Machine-learning estimates, not calculations

formula & method & remark & work of separation per unit area [J/m²] \\
\hline
face-centered cubic Pb(111) on rhombohedral B$_6$As(01$\bar{1}$2) & estimated r2SCAN+rVV10 & this method failed a lab check: work of separation & 1.51 \\
rhombohedral AgInO$_2$(01$\bar{1}$2) on tetragonal InGaSb$_2$(100) [zincblende (110)] & estimated r2SCAN+rVV10 & - & 0.64 \\